Predictions of a model fitted to DFT for materials that may not exist (not first-principles results):

| Crystal | Symmetry | Case | Method | Remark | Result |
|---|---|---|---|---|---|
| V3Nb3TaAsO20 | Cc | - | ML-HSE06 | - | estimated band gap 3.55 eV |
| glassy Ti0.61Zn0.21Al0.12Nb0.06O1.76 | - | - | ML-r²SCAN+rVV10 | a learned potential made the glass | Young's modulus 118 GPa |
| glassy Mg0.69Al0.18Si0.13O1.22 | - | - | ML-r2SCAN | a learned potential made the glass | formation energy -2.90 eV/atom |
| SrMn2O9As2 | C2 | Sr diffusion via vacancies, ion charge: 2, path: the easiest | ML-HSE06 on a learned potential's paths | - | migration barrier 2.34 eV |
| AlTi4N3(0001)/AgAlTe2(110) | - | - | ML-r²SCAN+rVV10 with HSE06 band edges | this method failed a lab check | electron barrier 0.63 eV |
| Y2CClF | P2 | - | ML-r2SCAN | - | static dielectric constant 20.2 |
| TaSrGe | P-6m2 | Sr diffusion via vacancies, path: the easiest | ML-r²SCAN+rVV10 on a learned potential's paths | - | migration barrier 0.74 eV |
| Cd2MgSb6 | I4122 | Cd interstitial migration, ion charge: 3, path: the easiest | ML-r²SCAN+rVV10 on a learned potential's paths | - | migration barrier 0.45 eV |
| ordered Tm3In0.5Ga0.5S6 | P-3 | - | ML-HSE06 | - | electronic permittivity 6.03 |
| AlAs0.6875P0.3125/AlP interface, pseudomorphic on AlAs0.9375Sb0.0625(001) | - | - | ML-HSE06 + SOC | this method failed a lab check | hole barrier from the first layer into the second 0.22 eV |
| amorphous As39Se40S14Ta7 | - | - | ML-r²SCAN+rVV10 | a learned potential made the glass | density 4.44 g/cm³ |
| CrV3Si2C2 | P3m1 | - | ML-r2SCAN | - | estimated band gap 0.00 eV |
| GeS2 | I-42d | - | ML-r2SCAN | - | electronic permittivity by r2SCAN 5.30 |
| PuFr5O6 | C2/m | - | ML-r2SCAN | - | static dielectric constant 14.4 |
| In4PtCoY2 | Amm2 | - | ML-r2SCAN | - | shear modulus 40.1 GPa |
| Cu with Ga in solid solution (450 K) | - | - | ML-r2SCAN | - | free energy of segregation to grain boundaries -0.23 eV |
| Hf8Th9Zr3Rh4 | Pmmn | (001) surface | ML-RPBE | - | adsorption energy of COOH by RPBE -2.16 eV |
| TaSm3O4 | C2/c | - | ML-r2SCAN | - | formation energy -2.92 eV per atom |
| Sn(100) on top of berlinite-type AlPO4(10−12) | - | - | ML-r²SCAN+rVV10 | this method failed a lab check | work of separation 0.28 J/m² |
| Cu(111)/CuGaS2(110) | - | - | ML-r²SCAN+rVV10 with HSE06 band edges | this method failed a lab check | electron barrier 0.98 eV |
| TaIr contact to AlP(110) | - | - | ML-r2SCAN | - | interface energy 1.14 J/m² |
| Bi8SnAg3La8 | P21 | - | ML-r²SCAN+rVV10 | - | shear modulus 30.5 GPa |
| Cu2Pd8Mn(001) | C2/m | - | ML-PBEsol | - | work function 4.99 eV |
| Sn contact to N-terminated diamond(110) | - | - | ML-r²SCAN with HSE06 band edges | this method failed a lab check | electron barrier 2.42 eV |